Machine-learning estimates for materials that may not exist (not simulated directly)

[ML-r²SCAN+U] AcCr(PO4)2 [R-3m] (remark: without LO-TO splitting): highest-frequency Γ mode without LO–TO splitting = 1152 cm⁻¹
[ML-r²SCAN+rVV10] Ba4Hf3S10 [I4/mmm] (remark: without LO-TO splitting): highest-frequency Γ mode without LO–TO splitting = 403 cm⁻¹